Crystal & Space group & Theory & RI at 589 nm (polarization ⊥ c) \\
\hline
MnO2 & R-3m & ML-r2SCAN+U+rVV10 shifted to the HSE06 gap & 2.76 \\
Am1 O12 P4 Rb2 & I$\bar{4}$, no. 82 & ML-r2SCAN shifted to the HSE06 gap & 1.61 \\